These calculated values have been blurred a little, so none is exact

- diamond cubic Si [Fd-3m], B on Si's site next to interstitial Fe: approximate HSE06 pair binding energy (B_Si′ + Feᵢ• + h⁺ → (B_Si-Feᵢ)•, energy released on pairing) 0.68 eV